# Output of a DFT surrogate for possibly hypothetical materials (not calculations)

Calculations on Al15Pt40Bi in P1 with ML-r2SCAN yield an elastic modulus (E) of 194 GPa. With ML-r2SCAN, we obtain for ZrCo4Ga8 in I4/mmm a K of 139 GPa. Calculations on Yb2Ni2Sn in P4/mbm with ML-r2SCAN yield a Poisson coefficient of 0.303. With ML-r2SCAN+rVV10, we obtain for P4/mbm Hf3Ge2(100) on I41/amd YSi2(001) a contact potential difference Φ(Hf3Ge2) − Φ(YSi2) of -1.06 eV. With ML-HSE06, we obtain for Rb2LiCaCl5 in Cmc2_1 a predicted minimum vertical band gap in the presence of SOC of 6.54 eV. Calculations on Y2Rh2Cu in Immm with ML-r2SCAN yield a r.m.s. Fermi speed of 5.02 ×10⁵ m/s. Calculations on Nd2Pd2O7 in Fd-3m with ML-r2SCAN yield a valence band DOS mass of 5.6 m₀. Calculations on Cu2MgSnS4 in P-42m (at 300 K) with ML-r2SCAN yield a lattice thermal conductivity including grain-boundary scattering (100 nm grains) of 2.99 W/m·K.